Estimates for ideal, clean interfaces

Within ML-estimated r²SCAN+rVV10, the Fd-3m HfMo2 (111)/I-42m V3S (101) interface is found to have an ideal work of separation of 4.64 J/m².
P6/mmm YGa2(10-11) on P6/mmm NdGa2(0001) was studied in ML-estimated r²SCAN+rVV10, where its ideal work of separation equals 2.18 J/m².
P63mc PbI2(0001) [4H polytype] on Fd-3m Ge(100) was studied in ML-estimated r²SCAN+rVV10, where its ideal work of separation equals 0.26 J/m².
Within ML-estimated r²SCAN+rVV10, the Fm-3m HfC (100)/Ibam Ti6Ge5 (110) interface is found to have an ideal work of separation of 2.4 J/m².
the R-3m Sr2NBr (10-14)/P4/nmm PbClF (001) interface was studied in ML-estimated r²SCAN+rVV10, where its ideal work of separation equals 0.62 J/m².
Within ML-estimated r²SCAN+rVV10, the Fm-3m HfC (100)/Pnma GaO2H (100) interface (remark: this method failed a lab check: work of separation) is found to have an ideal work of separation of 0.7 J/m².
P63/mcm Y5Ge3(0001) on P-3m1 SrMg2Sb2(0001) was studied in ML-estimated r²SCAN+rVV10 (remark: this method failed a lab check: work of separation), where its ideal work of separation equals 2.05 J/m².
Within ML-estimated r²SCAN+rVV10, the P-42_1c Pd4Se (100)/Fd-3m ZnGa2O4 (111) interface (remark: this method failed a lab check: work of separation) is found to have an ideal work of separation of 2.56 J/m².
the P6_3/mmc Mg (0001)/Fd-3m Pd13Te3 (111) interface was studied in ML-estimated r²SCAN+rVV10, where its ideal work of separation equals 3.29 J/m².
P63/mmc Re(0001) on F-43m ZnSe(111)A was studied in ML-estimated r²SCAN+rVV10 (remark: this method failed a lab check: work of separation), where its ideal work of separation equals 1.44 J/m².
Within ML-estimated r²SCAN+rVV10, P3112 V6C5(0001) on Fm-3m Xe(110) (remark: this method failed a lab check: work of separation) is found to have an ideal work of separation of 0.25 J/m².
the Pmmn Cu3Sn (100)/Pm-3m MgAu (100) interface was studied in ML-estimated r²SCAN+rVV10, where its ideal work of separation equals 2.05 J/m².
Within ML-estimated r²SCAN+rVV10, the C2/m Nb6C5 (11-1)/P6_3/mmc Tm (0001) interface is found to have an ideal work of separation of 3.71 J/m².
the Fd-3m C (100)/I4_1/a HfGeO4 (001) interface was studied in ML-estimated r²SCAN+rVV10, where its ideal work of separation equals 2.95 J/m².
R-3m PdCoO2(01-15) on Pm-3n Mo3Si(100) was studied in ML-estimated r²SCAN+rVV10, where its ideal work of separation equals 4.14 J/m².
the R32 Ni3Se2 (10-11)/P6_3/m Si3N4 (10-10) interface was studied in ML-estimated r²SCAN+rVV10 (remark: this method failed a lab check: work of separation), where its ideal work of separation equals 1.49 J/m².
Fm-3m Pb(111) on I-42d CuBSe2(110) was studied in ML-estimated r²SCAN+rVV10 (remark: this method failed a lab check: work of separation), where its ideal work of separation equals 0.42 J/m².
P63/mcm Zr5Si3(10-10) on Pa-3 CuS2(100) was studied in ML-estimated r²SCAN+rVV10, where its ideal work of separation equals 4.24 J/m².
Within ML-estimated r²SCAN+rVV10, the Cmcm FeAl6 (001)/P-3m1 Ag2F (01-11) interface is found to have an ideal work of separation of 2.28 J/m².
the I4/mmm Gd2BiO2 (001)/Cmcm V2B3 (010) interface was studied in ML-estimated r²SCAN+rVV10, where its ideal work of separation equals 2.64 J/m².
Within ML-estimated r²SCAN+rVV10, P-3m1 NiTe2(0001) on P4/mmm NbRu(110) is found to have an ideal work of separation of 2.52 J/m².
Within ML-estimated r²SCAN+rVV10, the P6_3/mmc Zr2InN (0001)/I4/m Ti4O5 (101) interface is found to have an ideal work of separation of 3.15 J/m².
Cmcm ZrGe2(001) on I41/amd WB(001) was studied in ML-estimated r²SCAN+rVV10, where its ideal work of separation equals 2.79 J/m².
the I4/mcm Pt3Ge (101)/R3m Sb2TeSe2 (0001) interface was studied in ML-estimated r²SCAN+rVV10 (remark: this method failed a lab check: work of separation), where its ideal work of separation equals 0.93 J/m².
the interface between W (110) and YB-terminated YB2 (11−21) was studied in ML-estimated r²SCAN+rVV10 (remark: this method has passed no lab check, and failed one on pairs that react), where its ideal work of separation equals 4.48 J/m².
Within ML-estimated r²SCAN+rVV10, the interface between Sr (001) and PdCoO2 (01−12) (remark: this method has passed no lab check, and failed one on pairs that react) is found to have an ideal work of separation of 2.1 J/m².
Within ML-estimated r²SCAN+rVV10, the Pbcn AlTaO4 (010)/P2_13 RuSi (110) interface is found to have an ideal work of separation of 1.25 J/m².
Within ML-estimated r²SCAN+rVV10, the interface between Li (110) and C49-structured TiSi2 (111) (remark: this method has passed no lab check, and failed one on pairs that react) is found to have an ideal work of separation of 1.94 J/m².
Within ML-estimated r²SCAN+rVV10, the I4_1/a HfGeO4 (112)/I4_1/amd HfSiO4 (100) interface is found to have an ideal work of separation of 2.2 J/m².
Within ML-estimated r²SCAN+rVV10, Fm-3m TbTe(100) on I-4 Ni3P(110) is found to have an ideal work of separation of 1.8 J/m².
Fm-3m RbF(100) on Pnma La2TiO5(100) was studied in ML-estimated r²SCAN+rVV10, where its ideal work of separation equals 0.82 J/m².
the Pm-3m PrMg (100)/I4/mcm Ni2B (211) interface was studied in ML-estimated r²SCAN+rVV10, where its ideal work of separation equals 3.33 J/m².